# Properties predicted by machine learning for real and hypothetical materials

ML-DFT (r2SCAN) run on La6Sb4O12Te3 (space group Fd-3m), (110) facet, from the bulk band edges finished: ionisation energy = 3.65 eV
ML-DFT (r2SCAN) run on Li3NiRh5Zn (space group P1) finished: predicted bandgap energy = 0.00 eV
ML-DFT (r2SCAN) run on CaTaZnN3 (space group C2/c), (010) facet finished: ionisation energy = 3.80 eV
ML-DFT (r2SCAN) run on AgCrZrS4 (space group P2) (remark: without LO-TO splitting) finished: highest Γ-point phonon frequency = 359 cm-1
ML-DFT (r2SCAN) run on largely disordered AuSn on amorphous SiO2 (remark: a learned potential made the glass; this method failed a lab check) finished: effective work function (EWF) = 4.22 eV
ML-r2SCAN with HSE06 band edges run on ZnZrN2 (space group P3m1), Nb at the Zr position (Nb(Zr)) (remark: further charges may be stable) finished: (+/0) level relative to the valence band maximum = 2.34 eV
ML-r2SCAN+rVV10 run on K8BaSr7P8 (space group P21/m) finished: compression modulus = 27.3 GPa
ML-DFT (r2SCAN) run on Mo3TaB4 (space group Pm) finished: plasma energy ħω_p = 5.26 eV
ML-DD-RSH-CAM run on CsNbTeO6 (space group Imma), H interstitial (H(i)) (remark: further charges may be stable) finished: (+/0) level relative to the valence band maximum = 4.33 eV
ML-DFT (r2SCAN) run on CdNi on amorphous ZrO2 (remark: a learned potential made the glass; this method failed a lab check) finished: effective work function (EWF) = 3.89 eV
an ML model of a dielectric-dependent hybrid + SOC run on β-AlGaO3/β-AlGa0.5In0.5O3 heterojunction (substrate: β-Al1.25In0.25Ga0.5O3(010)) (remark: this method failed a lab check) finished: valence-band edge of β-AlGaO3 above that of β-AlIn0.5Ga0.5O3 = 0.00 eV
ML-r2SCAN+rVV10 run on Y6CrSiGe3S18 (space group Cc) finished: G-modulus = 26.8 GPa
ML-r2SCAN with HSE06 band edges run on Sc2ZrO5 (space group Cmcm), Y at the Zr position (Y(Zr)) (remark: further charges may be stable) finished: (0/-) level relative to the valence band maximum = 1.01 eV
ML-r2SCAN with HSE06 band edges run on Zn3CoO4 (space group P3m1), Zn interstitial (Zn(i)) (remark: further charges may be stable) finished: (+/0) level relative to the valence band maximum = 2.08 eV
ML-DFT (r2SCAN) run on YCuAsO (space group P4/nmm), neutral O vacancy (V(O)), O-rich chemical potentials finished: formation energy = 5.75 eV
ML-DFT (r2SCAN) run on ferrous orthosilicate (Fe2SiO4) (space group R3m) finished: average LTC at room temperature excluding isotope scattering, from r2SCAN Boltzmann transport calculations = 8.7 W/(m·K)
ML-r2SCAN+rVV10 run on CoRhBi3 (space group Cmmm), (010) facet finished: work function φ = 3.94 eV
ML-r2SCAN+rVV10 run on Fr2In (space group P-3m1), (0001) facet finished: specific surface energy = 0.13 J/m²
ML-r2SCAN with HSE06 band edges run on CdGa4As4Se (space group R3m), Mg at the Ga position (Mg(Ga)), at the allowed chemical potentials that minimize its formation energy (remark: further charges may be stable) finished: formation energy with the Fermi level at midgap = 0.68 eV
ML-hybrid DFT (HSE06) run on Ag2PO2(AsO4) (space group P-1), (001) facet, from the bulk band edges finished: ionisation energy = 7.55 eV
ML-DFT (r2SCAN) run on C14H19N3O3 (space group P-1) finished: formation energy = -0.22 eV per atom
ML-r2SCAN+rVV10 with HSE06 band edges run on rhombohedral LiPb(11-20)/tetragonal NiSi3P4(100) stack (remark: this method failed a lab check) finished: n-type Schottky barrier = 0.54 eV
ML-r2SCAN+rVV10 with HSE06 band edges run on tetragonal V8N(100)/orthorhombic InS(100) stack (remark: this method failed a lab check) finished: n-type Schottky barrier = 0.23 eV
ML-RPBE run on Zr2Ge (space group P-62m), (10-10) surface finished: chlorine adsorption energy calculated with the RPBE functional = -2.85 eV
ML-DFT (r2SCAN) run on TiRe on AlGaN2(000-1) finished: interfacial energy per unit area (γ_int) = 1.02 J/m²
ML-DFT (r2SCAN) run on TbCuNb2O7 (space group I-4m2), (114) facet finished: work function φ = 4.64 eV
ML-r2SCAN+rVV10 with HSE06 band edges run on cubic YPt3(100)/hexagonal ZnS(0001)A [4H polytype] stack (remark: this method failed a lab check) finished: n-type Schottky barrier = 1.93 eV
an ML model of the study of a defect (r2SCAN, against HSE06's band edges) run on Ge3Si (space group P-4m2), Sb at the Ge position (Sb(Ge)) (remark: further charges may be stable) finished: mid-gap defect formation energy in the most favourable chemical-potential limit = 0.81 eV
ML-DFT (r2SCAN) run on Mg7Ga3C2 (space group I-4) finished: compression modulus = 65 GPa
ML-r2SCAN, quasi-harmonic to first order run on Tc2Al3Si (space group P4mm) finished: average linear CTE at room temperature (r2SCAN) = 7.8 ppm/K
ML-r2SCAN+rVV10 run on CdICl (space group Pnma) (remark: without LO-TO splitting) finished: highest Γ-point phonon frequency = 221 cm-1
ML-DFT (r2SCAN) run on amorphous silicon yttrium aluminum oxynitride (Si0.45Y0.33Al0.22O1.031N0.463) (remark: a learned potential made the glass) finished: predicted gap with tail states = 3.53 eV